These calculated values have been blurred a little, so none is exact

Crystal & Symmetry & System & Theory & Remark & Result \\
\hline
zircon-type ZrSiO₄ & - & H-H pair (Hᵢ–Hᵢ) & approximate HSE06 & - & transition level above valence band (0/-2) 5.66 eV \\
monoclinic HfO₂ & - & Ta-N pair (Ta_Hf–Nᵢ) & approximate HSE06 & Ta_Hf–N_i can rearrange into a lower defect & transition level above valence band (+2/0) 2.15 eV \\
zinc-blende InP & - & Al–vacancy pair moving on the In sublattice, q=-3 & approximate r2SCAN & - & migration barrier (in all three dimensions) 2.28 eV \\
diamond cubic Si & Fd-3m & Zn on Si's site next to interstitial Ni & approximate HSE06 & - & binding energy (positive if they attract) (Zn_Si(-1) + Ni_i(0) → Zn_Si–Ni_i(-1)) 0.62 eV \\
α-SnO & - & In-vacancy pair (In_Sn–V_O) & approximate HSE06 & - & binding energy (positive if they attract) (In_Sn(-1) + v_O(0) → In_Sn–v_O(-1)) -0.07 eV \\
hexagonal BN & - & Be-Be pair (Be_B–Be_B) & approximate HSE06 & - & binding energy (positive if they attract) (Fermi level at mid-gap) -1.03 eV \\
β-Si₃N₄ & P6₃/m & C-O pair (C_Si–Oᵢ) & approximate HSE06 & C_Si–O_i(+2) can rearrange into a lower defect; C_Si–O_i can rearrange into a lower defect; the host may rearrange around C_Si–O_i(+2) & binding energy (positive if they attract) (C_Si(+1) + O_i(+1) → C_Si–O_i(+2)) 0.85 eV \\
rutile (TiO₂) & - & Ga-Mg pair (Ga_Ti–Mg_Ti) & approximate HSE06 & sensitive to the host's soft mode; the host may rearrange around Ga_Ti–Mg_Ti(+2) & binding energy (positive if they attract) (Fermi level at the host's own trapped hole's level) -0.3 eV \\
wurtzite BeO & - & Arᵢ migration, q=0 & approximate r2SCAN & - & migration barrier (in all three dimensions) 1.34 eV \\
sapphire (Al₂O₃) & - & N atom occupying an O lattice site (N_O) & approximate HSE06 & - & transition level above valence band (0/-1) 3.11 eV \\
monoclinic ZrO2 & P21/c & Ga on Zr's site next to Ga on Zr's site & approximate HSE06 & - & binding energy (positive if they attract) (Fermi level at the conduction band's bottom) -0.05 eV \\
rutile GeO₂ & - & Si-vacancy pair (Si_Ge–V_Ge) & approximate HSE06 & Si_Ge–v_Ge(+2) can rearrange into a lower defect; the host may rearrange around Si_Ge–v_Ge(0); Si_Ge–v_Ge can rearrange into a lower defect & transition level above valence band (+2/0) 0.59 eV \\
ordered zinc-blende Si₀.₅Ge₀.₅ & - & Taᵢ migration, q=0, unpaired electrons: 1 & approximate r2SCAN & If the spin changes on the way, to 3 unpaired electrons, the barrier in r2SCAN could be as low as 2.05 eV; If the spin changes on the way, to 3 unpaired electrons, the barrier in HSE06 could be as low as 2.01 eV & migration barrier (in all three dimensions) 2.22 eV \\
α-quartz SiO2 & P3221 & Ge on Si's site next to Sn on Si's site & approximate HSE06 & - & binding energy (positive if they attract) (Ge_Si(0) + Sn_Si(0) → Ge_Si–Sn_Si(0)) -0.5 eV \\
rutile SnO₂ & - & F-Zn pair (F_O–Zn_Sn) & approximate HSE06 & - & binding energy (positive if they attract) (F_O(+1) + Zn_Sn(-2) → F_O–Zn_Sn(-1)) 1.1 eV \\
hafnon (HfSiO₄) & - & B-Ti pair (B_Si–Ti_Hf) & approximate HSE06 & - & binding energy (positive if they attract) (B_Si(0) + Ti_Hf(0) → B_Si–Ti_Hf(0)) 0.19 eV \\